trigonal Ru2AgCoFeVO12 in P-31c, No. 163 by ML-r2SCAN+U => ħω_p 1.01 eV
tetragonal YCo2Al2 intermetallic in I4/mmm, No. 139 by ML-r²SCAN => ħω_p 3.44 eV
hexagonal HfCu2Zn3 intermetallic in P63/mmc, No. 194 by ML-r²SCAN => intraband plasma energy at the r2SCAN level 4.53 eV
SrNiGe2 in Cmcm by ML-r²SCAN => ħω_p 4.52 eV
TaV7Ge2Mo in Cmcm by ML-r2SCAN+rVV10, from the Fermi surface => mean free-carrier plasma frequency ωpl 2.86 eV
monoclinic V5In2 intermetallic in C2/m, No. 12 by ML-r²SCAN => ħω_p 1.58 eV
tetragonal Mn20Ti4Ta12Zr3F in P4mm, No. 99 by ML-r²SCAN => ħω_p 3.02 eV
tetragonal YPd2GaSb (yttrium palladium gallium antimonide) in P4/nmm, No. 129 by ML-r²SCAN => ħω_p 4.78 eV